These calculated values have been blurred a little, so none is exact

According to approximate HSE06, the nearest-neighbour configuration of Cl at a site normally held by C and the N_C substitutional defect in 4H-SiC [P63mc] (remark: Cl_C–N_C(+4) may not be converged) has a fixed-charge binding energy for Cl_C(+3) + N_C(+1) → Cl_C–N_C(+4) of -1.35 eV.

At the approximate HSE06 level, the Cd_In-Sn_In complex in zinc-blende InP shows a binding energy when E_F lies at the conduction band's bottom of -0.03 eV.

According to approximate HSE06, one Li atom in place of a host Al atom in the first coordination shell of the Li_Al substitutional defect in wurtzite AlN (remark: the host may rearrange around Li_Al–Li_Al(0); Li_Al–Li_Al can rearrange into a lower defect) has a binding energy of the pair in charge state 0 of 0.9 eV.

According to approximate HSE06, a complex of a Sn atom occupying a Si site and a N_i interstitial in silicon has an energy released by the reaction Sn_Si(0) + N_i(0) → Sn_Si–N_i(0) of 0.92 eV.

At the approximate HSE06 level, the nearest-neighbour pair of As substituting for N and the S_N substitutional defect in wurtzite GaN shows a binding energy (Fermi level at the valence band's top) of -0.31 eV.

At the approximate HSE06 level, Al substituting for Ga next to substitutional N on the O sublattice in crystalline InGaZnO4, with Ga and Zn ordered in rows (remark: the host may rearrange around N_O(+2)) shows a pair binding energy (Al_Ga(0) + N_O(+2) → Al_Ga–N_O(+2)) of 0.65 eV.

According to approximate HSE06, a complex of a Si_Zr substitution and a Sr_Zr substitution in monoclinic ZrO2 has a stabilization energy of the pair in Si_Zr(0) + Sr_Zr(-2) → Si_Zr–Sr_Zr(-2) of 1.14 eV.

At the approximate HSE06 level, the H_i-H_i pair in cubic Sc2O3 [Ia-3] shows a binding energy with pair and constituents neutral of 3.29 eV.

According to approximate HSE06, a single Mg atom replacing B and a vacancy left by a missing N atom side by side in BN [F-43m] (remark: v_N can rearrange into a lower defect) has a E_B (neutral) of 7 eV.

At the approximate HSE06 level, the La_Zr-N_O complex in HfZrO4 [Pc] (an ordered alloy) shows a complex binding energy, La_Zr(-1) + N_O(-1) → La_Zr–N_O(-2) of -0.18 eV.

According to approximate HSE06, substitutional Ca on the Hf site adjacent to a vacant O site in monoclinic HfO2 has a binding energy (positive if they attract) (Ca_Hf(-2) + v_O(+2) → Ca_Hf–v_O(0)) of 1.84 eV.

According to approximate HSE06, the Ge_C-Si_C pair in diamond (C) has a binding energy (positive if they attract) (Ge_C(0) + Si_C(0) → Ge_C–Si_C(0)) of -3.18 eV.

At the approximate HSE06 level, substitutional Hf on the Si site in the first coordination shell of substitutional Mg on the Si site in α-quartz SiO2 (remark: the host may rearrange around Hf_Si–Mg_Si(0); the host may rearrange around Mg_Si(0)) shows a binding energy of the neutral pair of 1.82 eV.

At the approximate HSE06 level, substitutional Hf on the Ga site directly beside a vacancy left by a missing Ga atom in β-Ga2O3 (remark: Hf_Ga–v_Ga can rearrange into a lower defect; v_Ga can rearrange into a lower defect) shows a complex binding energy for total charge 0 of 0.88 eV.

According to approximate HSE06, one N atom in place of a host Te atom paired with Cl at a site normally held by Te at nearest-neighbour distance in ZnTe [F-43m] has a binding energy (positive if they attract) (Cl_Te(+1) + N_Te(-1) → Cl_Te–N_Te(0)) of 0.4 eV.

According to approximate HSE06, a single Al vacancy immediately neighbouring one H atom in an interstitial position in B3 AlAs (remark: v_Al–H_i can rearrange into a lower defect; v_Al can rearrange into a lower defect) has a binding energy of the pair in charge state +1 of 1.7 eV.

At the approximate HSE06 level, a C atom occupying an O site next to a vacant O site in bixbyite In2O3 [Ia-3] shows a binding energy (positive if they attract) (C_O(+2) + v_O(+1) + 3 e⁻ → C_O–v_O(0)) of 1.83 eV.

At the approximate HSE06 level, the nearest-neighbour pair of Si at a site normally held by Al and N substituting for O in theta-Al2O3 [C2/m] shows a binding energy with the Fermi level at the conduction band's bottom of 0.55 eV.

At the approximate HSE06 level, Ge substituting for Y adjacent to Si at a site normally held by Y in cubic Y2O3 shows a fixed-charge binding energy for Ge_Y(-1) + Si_Y(+1) → Ge_Y–Si_Y(0) of 1.11 eV.

At the approximate HSE06 level, the nearest-neighbour configuration of substitutional Sn on the Ga site and a vacancy left by a missing As atom in zinc-blende GaAs (remark: Sn_Ga–v_As can rearrange into a lower defect; v_As can rearrange into a lower defect) shows a binding energy at E_F = the valence band's top of 0.46 eV.

At the approximate HSE06 level, a complex of P on the Si site and an extra, interstitial H atom in SiGe, ordered as zinc blende (the real alloy is random) (remark: P_Si(+1) can rearrange into a lower defect) shows a binding energy with pair and constituents neutral of 1.38 eV.

At the approximate HSE06 level, the V_O defect as a nearest neighbour of La at a site normally held by Hf in hafnon (HfSiO4) shows an energy lowering upon pairing, La_Hf(-1) + v_O(-1) → La_Hf–v_O(-2) of 0.54 eV.

According to approximate HSE06, Y substituting for Zr immediately neighbouring the P_Si substitutional defect in zircon, ZrSiO4 has a binding energy (positive if they attract) (P_Si(+1) + Y_Zr(0) → P_Si–Y_Zr(+1)) of 0.19 eV.

According to approximate HSE06, the V_O defect adjacent to a vacancy on the Sn sublattice in rutile SnO2 (remark: v_O–v_Sn can rearrange into a lower defect; v_Sn can rearrange into a lower defect) has a binding energy (positive if they attract) (v_O(+2) + v_Sn(-3) → v_O–v_Sn(-1)) of 3.84 eV.